{"formula": "Ni(111) on a Ta2O5(110) substrate", "xc": "ML-r2SCAN+rVV10 with HSE06 band edges", "n-type Schottky barrier height [eV]": 1.9}
{"formula": "niobium", "case": "dilute solid solution of gallium", "xc": "ML-DFT-r2SCAN", "enthalpy of solution from the pure element [eV]": -0.8}
{"formula": "K(110) on La2O3(0001) (A-type sesquioxide structure)", "xc": "ML-r2SCAN+rVV10", "remark": "this method failed a lab check", "work of separation [J m⁻²]": 0.3}
{"formula": "Cd3Li2K2S5", "sg": "I-4, no. 82", "xc": "ML-DFT-r2SCAN", "predicted E_gap [eV]": 2.3}